Machine-learning estimates, not calculations

Compound; Space group; System; Theory; Remark; Result
monoclinic HfO2; P21/c; Nb on Hf's site next to Ti on Hf's site; ML-DFT-HSE06; shallow levels aren't counted; transition level above valence band (+2/+1) 0.13 eV
4H-silicon carbide; No. 186; bismuth-on-carbon substitution paired with a carbon-on-silicon antisite defect (Bi_{C}–C_{Si}); ML-DFT-HSE06; shallow levels aren't counted; transition level above valence band (0/-1) 2.51 eV
diamond cubic Si; Fd-3m; Au on Si's site next to interstitial Cl; estimated DFT-HSE06; shallow levels aren't counted; transition level above valence band (0/-1) 0.88 eV